rock-salt AlN, substitutional titanium impurity at the aluminum site (TiAl), in the growth that favours it most by ML-r2SCAN with HSE06 band edges (remark: further charges may be stable) -> midgap formation energy 1.6 eV
Zn3O(SO4)2 (P21/m), substitutional nitrogen impurity at the oxygen site (NO) by ML-r2SCAN with HSE06 band edges (remark: further charges may be stable) -> (0/-) defect level above the top of the valence band 1.9 eV
Bi2(SeO3)2(SeO4) (C2/c) by ML-r2SCAN -> ion-clamped dielectric constant (r²SCAN) 4.0
magnesium vanadium oxide Mg4VO5 (R-3m) by ML-r2SCAN -> low-frequency dielectric constant 10
Y4MgZr4Cr2GeN3 (P3m1), (10-12) surface plane by ML-r2SCAN -> specific surface energy 1.5 J m-2
Y-Ni-Al compound Y2NiAl2 (Immm), neutral nickel vacancy (VNi), Ni-rich by ML-r2SCAN -> formation energy 1.7 eV
Ag2O3 (Fdd2), Eu on Ag's site by ML-HSE06 (remark: further charges may be stable) -> (+/0) defect level above the top of the valence band 1.1 eV
aluminum rhodium selenide Al2RhSe5 (Pm) by ML-r2SCAN+rVV10 -> ΔH_f -0.8 eV per atom
NbZn3 on Ge(110) by ML-r2SCAN with HSE06 band edges (remark: this method failed a lab check) -> Φ_Bn 0.5 eV
Ru-Ho-Al compound RuHoAl2 (P21/m), (100) surface plane by ML-r2SCAN -> specific surface energy 1.4 J m-2
strontium platinum germanide SrPt4Ge12 (Im-3) by ML-r2SCAN -> compression modulus 110 GPa
cadmium aluminum telluride CdAl2Te4 (I-42m) by ML-r2SCAN (remark: without LO-TO splitting) -> highest optical phonon frequency at Γ 340 cm-1
melt-quenched amorphous SiC0.046N0.103 (ρ = 2.512 g/cm³) by ML-r2SCAN+rVV10 (remark: a learned potential made the glass) -> Young's modulus 134 GPa
Hf6TiN8 (P-1) by ML-r2SCAN -> predicted electronic band gap 0.0 eV
Ir (001)/BAs (110) (zinc blende structure) by ML-r2SCAN+rVV10 with HSE06 band edges -> Φ_Bn 1.6 eV
Y2Pt3CuSn4 (P-4m2) by ML-r2SCAN -> ΔH_f -0.7 eV per atom
hexagonal Ta4AlC3 (0001)/monoclinic Sc2Si2O7 (110) contact by ML-r2SCAN+rVV10 with HSE06 band edges (remark: this method failed a lab check) -> Φ_Bn 1.3 eV
V (110)/MgTiO3 (0001) (ilmenite structure) by ML-r2SCAN+rVV10 with HSE06 band edges -> Φ_Bn 0.4 eV
yttrium scandium protactinium carbide YSc8PaC8 (R3c) by ML-r2SCAN -> average electron effective mass 0.7 m_e
Na2RhGaO4 (P-3m1), Ga on Na's site by ML-r2SCAN with HSE06 band edges (remark: further charges may be stable) -> (+/0) defect level above the top of the valence band 2.0 eV
junction between Al0.125Ga0.875As0.8125P0.1875 and HgCdS (12.5% Hg), coherently strained to (001)-oriented InP by ML-HSE06+SOC (remark: this method failed a lab check) -> valence band offset (Al0.125Ga0.875As0.8125P0.1875 relative to Hg0.125Cd0.875S) 1.3 eV
Ti2Cr4Pd3C3 (I4mm) by ML-r2SCAN -> G-modulus 97 GPa
LaY2Ni2B2N3 (I4/mmm), (114) surface plane by ML-r2SCAN -> vacuum work function 2.5 eV
Pd with N in solid solution (700 K) by ML-r2SCAN -> grain boundary segregation free energy -0.3 eV
CoAl (110)/Ga2O3 (100) (β-gallia structure) by ML-r2SCAN+rVV10 (remark: this method failed a lab check) -> W_sep 1.0 J m-2
Zr3CrO (Cmcm) by ML-r2SCAN+rVV10 -> ΔH_f -1.2 eV per atom
Pnma BaH2(011) on P4/nmm BaHBr(001) by ML-r2SCAN+rVV10 (remark: this method failed a lab check) -> W_sep 0.5 J m-2
hafnium niobium carbide Hf2NbC2 (C2/c) by ML-r2SCAN -> mean linear CTE at room temperature 5 ppm/K
tetragonal AlInP2 (100) [zincblende (110)]/monoclinic Ba2TiO4 (001) junction by ML-r2SCAN+rVV10 with HSE06 band edges -> valence band offset (AlInP2 relative to Ba2TiO4) 2.0 eV
BaCa5 (Pmmn) by ML-r2SCAN -> unscreened plasma frequency 2.2 eV
C26H30O10 (P-1), oxygen vacancy (VO) by ML-r2SCAN+rVV10 with HSE06 band edges (remark: further charges may be stable) -> (0/-) defect level above the top of the valence band 3.4 eV
silver zirconium palladium oxide Ag2ZrPdO5 (Pna21) by ML-r2SCAN -> predicted electronic band gap 0.7 eV